Estimates, from a fitted model

Columns: ML-estimated c lattice parameter [Å]; ML-estimated total thermal conductivity [W/(m K)]; ML-estimated highest zone-centre phonon frequency [cm⁻¹]; ML-estimated volume modulus [gigapascals]; ML-estimated rigidity modulus [gigapascals]
Cd₂InCo (P6₃/mmc) is 5.21, 21.0, 213, 87, 36.3
Cs₂MnBeF₆ (R-3m) is 14.70, 1.17, 746, 39.2, 18.7
Sr2Rb3C6N6O6F (P63/m) is 11.88, 1.21, 1952, 36.4, 16.6
Mg₂.₉₉Ag₀.₀₁Sb₂ (P-3m1) is 7.09, 1.66, 249, 38.2, 15.5
Ba0.24Mn0.76Li2GeSe4 (I-42m) is 10.55, 1.49, 366, 38.8, 17.4
Sc₀.₆₇Nb₀.₃₃Fe₂ (P6₃/mmc) is 8.71, 13.9, 337, 152, 70
KSi₂MoO₇ (P4/mbm) is 7.92, 2.66, 1152, 58, 35.8
YbCo2Pd2 (I4/mmm) is 7.92, 28.2, 245, 134, 46.8
Mn(ORb)2 (P-3m1) is 7.93, 1.57, 504, 38.3, 15.6
RbBrF₄ (I4/mcm) is 10.65, 0.71, 541, 14.9, 7.2
LiMg₄P₃ (R-3m) is 12.59, 5.6, 370, 54, 38.2
Rb₃Sc(OH)₆ (R-3c) is 8.78, 1.19, 2719, 27.8, 14.2
ReSn4HO4 (P31) is 8.01, 1.70, 1322, 34.1, 20.5
Tb₅NiSb₃ (P6₃/mcm) is 5.55, 3.45, 194, 74, 37.4
N₀.₀₈P₀.₉₂ (R-3m) is 11.76, 6.5, 869, 34.4, 26.1
NdLiZnAs2 (P-3m1) is 6.90, 2.86, 307, 63, 42.5